Estimates, from a fitted model

For each compound: ML-estimated Debye temperature θ_D [K]; ML-estimated enthalpy of formation [eV per atom]; ML-estimated atomic volume [Å³]; ML-estimated heat conductivity [W/(m K)]
TaAlPd2 | 207 -0.59 15.15 10.9
P4132 Ge2Mo3C | 433 -0.17 13.67 13.4
YFeBiO0.8075Br0.0425 | 228 -1.49 19.49 3.38
Sr10MnZnP9 | 281 -1.16 27.0 1.34
triclinic Fe$_{33}$Ge$_{16}$O$_{64}$ (#1) | 470 -1.71 10.83 3.91
MnRu$_{2}$ | 427 -0.03 13.55 27.0
PtTe5 | 188 -0.16 28.3 2.20
FeBiS$_{2}$O | 234 -0.76 18.85 1.94
CsB | 133 0.10 38.0 4.23
Zr11As18 | 364 -1.05 19.25 4.73
Ba$_{2}$InReO$_{6}$ | 379 -2.43 14.17 3.09
LiTeCl$_{5}$ | 176 -1.08 26.5 0.61
LaVFePtTi | 243 -0.49 18.17 3.00
La3Mn2Ga2N3 | 296 -1.08 17.50 3.70
Hg$_{3}$Sb$_{4}$Se$_{9}$ | 149 -0.25 27.0 0.59
CuGe | 330 0.00 15.12 53
Li$_{2}$Tl | 207 -0.25 19.05 29.4
Nb$_{2}$AsB$_{0.15}$S$_{0.85}$ | 375 -0.89 16.47 5.3
HoBiSeSO | 213 -1.81 21.7 1.26
AgZn$_{2}$InSe$_{4}$ | 219 -0.64 24.9 1.80
SmSrI5 | 122 -1.73 41.8 0.486
Ga5Co2 | 401 -0.27 14.63 8.0
Ti$_{2.8}$Ni$_{2}$Sn$_{0.2}$ | 400 -0.39 14.40 4.77
CeNiGa2 | 278 -0.66 18.94 12.3